Estimates, from a fitted model

ML-estimated highest phonon frequency [cm^-1]
Ni2InVS6 = 431
Ba2Fe2Sn2O9 = 762
P63/mmc Mg2MnAlP3 = 430
K2Pr2Zr3O10 = 752
NdSbTe4 = 172
Hf0.02Ti0.98N0.96 = 588
ScBi2IO4 = 564
Sr2MgCrO6 = 786
Rb4ZnP2 = 396
Rb2ReH9 = 2013
NaHSeO3 = 1640
AgPS2 = 567
LaTe4Bi2Br = 141
Nb3Ru5B2 = 442
HgI4F6 = 500
GaAs0.88P0.12 = 344
TeFeO4 = 820
Cr0.6Mn0.6Fe0.54Lu0.06Co0.6Ni0.6O4 = 679
Na2Nb2CoO7 = 834
VCuSe2 = 297
CaLa2Br2O3 = 525
TbScV2O8 = 915
Dy3P3PdSe13 = 472
monoclinic NiSbTe (C2/c) = 229